Machine-learning estimates, not calculations

According to estimated DFT-HSE06, a Na_Hf-F_O pair in m-hafnium oxide has an E_bind ((F_O-Na_Hf)^{2-} from F_O^{1+} + Na_Hf^{3-}, positive means attraction) of 1.41 eV.